Estimated by a model fitted to DFT

ML-predicted HSE06 predicts that Re on Sn's site next to W on Sn's site in rutile SnO2 in P42/mnm has a binding energy (Fermi level at the conduction band's bottom) of 0.34 eV.
ML-estimated HSE06 gives Se in place of one O atom paired with an extra, interstitial Cu atom in m-HfO2 a binding energy (Fermi level at the host's own trapped hole's level) of -3.27 eV.